Inset: EuSb0.14As0.86S3; ML-estimated band gap E_g = 1.55 eV.

Using Li<sub>4</sub>HfGe<sub>2</sub>? Its ML-estimated work function is 4.5 eV.

Exercise 4. Use the fact that the ML-estimated cell parameter c of Ta<sub>2</sub>IrS<sub>2</sub> (R-3m, rhombohedral) is 2.429 Å.

Furthermore, Mg4Ni7P6 exhibits an ML-estimated Debye characteristic temperature of 380 K.

yeah HfMnNbVMo has an ML-estimated hardness of 8.0 GPa

Hf3Ti2Ga3 exhibits an ML-estimated hardness of 8.6 GPa.

BaCa<sub>6</sub>Er<sub>2</sub>Al<sub>6</sub>O<sub>19</sub> possesses an ML-estimated modulus of rigidity of 45.5 GPa.

Rb2HoTe2 | ML-estimated band gap | 1.0 electron-volts

Subject: MnCuGa<sub>3</sub> ML-estimated Debye temperature
Hi, the value is 323 K.

Exercise 4. Use the fact that the ML-estimated Poisson's ratio of Fm-3m MgAlNi2 is 0.30.

<!-- HoBaGe ML-estimated atomic volume Ω: 32 Å³ -->

In what follows, the ML-estimated band gap of ordered Mg<sub>0.5</sub>Zn<sub>0.5</sub>SiAs<sub>2</sub> is taken as 1.8 eV.

The ML-estimated band gap of Ba2PN3 [Cmc21] is 2.9 eV.

Per our discussion, Re<sub>0.85</sub>Mo<sub>0.15</sub> has an ML-estimated thermal conductivity of 19 W/(m K).

CsPb<sub>0.53</sub>Sn<sub>0.47</sub>I<sub>3</sub> features an ML-estimated bandgap of 1.47 electron volts.

Input parameters for Be<sub>2</sub>Zn<sub>3</sub>Ga<sub>3</sub>H<sub>19</sub>: ML-estimated energy gap = 5.43 electronvolts